formula, space group, case, theory, WF [eV]
LaRuGa4, Pmma, (100) surface, ML-r²SCAN, 4.03